Rough figures, taken from calculations and perturbed at random

We ran approximate HSE06 on the Ca_Hf-Li_i complex in monoclinic HfO2 (space group P21/c) (remark: at or just beyond a band edge in HSE06) and found that its ε(-1/-2) − E_V is 6 eV.
We ran approximate HSE06 on Mg at a site normally held by Hf paired with the Sr_Hf substitutional defect at nearest-neighbour distance in HfZrO4 (space group Pc) (an ordered alloy) (remark: the host may rearrange around Mg_Hf–Sr_Hf(-2)) and found that its thermodynamic charge transition level (0/-2) from the valence band is 1.03 eV.
We ran approximate HSE06 on La at an Al site paired with a vacant O site in alpha-Al2O3 (remark: a lower state of La_Al–v_O(+3) may be missing) and found that its ε(+3/+2) − E_V is 0.5 eV.
We ran approximate HSE06 on the nearest-neighbour configuration of interstitial K and Ga substituting for Si in α-quartz SiO2 and found that its E(+1/0) − E_VBM is 0.24 eV.